Approximate values from a learned model for materials that may not exist.

KBiTi2O6 in #146
functional: ML-r²SCAN, quasi-harmonic to first order
direction-averaged linear expansion coefficient αL(300 K) computed with the r2SCAN functional: 9.1 ppm/°C

FeSeS in #14, neutral Va_S defect, S-rich growth conditions
functional: ML-r2SCAN
defect formation energy: 3.20 eV